Approximate values from a learned model for materials that may not exist.

Q: What does ML-DD-RSH-CAM give for a vacant Al site in ordered Na0.75Li0.25AlTe2 [P-4] (remark: further charges may be stable)?
A: The ε(0/-) − Ev is 1.3 eV.

Task: estimate the ML-HSE06 result for Co on Mg's site in SrCaMg5Zn5O12 [P-3] (remark: further charges may be stable).
Answer: ε(0/-) − Ev 4.0 eV

Task: estimate the ML-HSE06 result for Cl on S's site in Na3Cr3SnS8 [R-3m] (remark: further charges may be stable).
Answer: ε(0/-) − Ev 2.1 eV

Q: What does ML-r²SCAN with HSE06 band edges give for substitutional Li on the Fe site in Fe4MgZn2N6 [Fddd] (remark: further charges may be stable)?
A: The ε(0/-) − Ev is 0.4 eV.

Task: estimate the ML-r²SCAN with HSE06 band edges result for substitutional Na on the Sr site in SrMoN2 [P6_3/mmc] (remark: further charges may be stable).
Answer: ε(0/-) − Ev 0.0 eV

Q: What does ML-HSE06 give for substitutional C on the N site in SnSi4N4 [P1] (remark: further charges may be stable)?
A: The ε(0/-) − Ev is 0.8 eV.

Task: estimate the ML-HSE06 result for substitutional F on the S site in chalcopyrite CuBS2 (remark: further charges may be stable).
Answer: ε(0/-) − Ev 2.2 eV

Task: estimate the ML-r²SCAN with HSE06 band edges result for Mg vacancy in CaMg2As2 [P-3m1] (remark: further charges may be stable).
Answer: ε(0/-) − Ev 0.1 eV

Task: estimate the ML-HSE06 result for N on S's site in Ag3NbS4 [P-43m] (remark: further charges may be stable).
Answer: ε(0/-) − Ev 0.7 eV

Q: What does ML-r²SCAN with HSE06 band edges give for a vacant Se site in Mg2Se3O8 [C2/c] (remark: further charges may be stable)?
A: The ε(0/-) − Ev is 2.4 eV.

Q: What does ML-HSE06 give for substitutional Mn on the Sn site in Cu2ZnSnSeS3 [P1] (remark: further charges may be stable)?
A: The ε(0/-) − Ev is 0.3 eV.

Task: estimate the ML-HSE06 result for substitutional Se on the O site in CoNbO4 [C2/m] (remark: further charges may be stable).
Answer: ε(0/-) − Ev 2.8 eV